* F-43m BAs(111)B on P42/nmc HfO2(101): ML-r2SCAN+rVV10 with HSE06 band edges valence band offset E<sub>v</sub>(film) − E<sub>v</sub>(substrate) 4.25 eV
* monolayer Bi2Te3 on Ag(100): ML-r2SCAN+rVV10 with HSE06 band edges (remark: this method failed a lab check) n-type SBH -0.81 eV
* Fe2CoPt (P4/mmm), (001) surface: ML-r2SCAN surface energy 2.32 J/m2
* interface of In<sub>x</sub>Ga<sub>1−x</sub>Sb (x = 0.5) with In<sub>0.25</sub>Al<sub>0.75</sub>As<sub>0.4375</sub>Sb<sub>0.5625</sub>, pseudomorphic on GaSb(001): ML-HSE06 + spin-orbit coupling (remark: this method failed a lab check) conduction band offset E<sub>c</sub>(second layer) − E<sub>c</sub>(first layer) 0.40 eV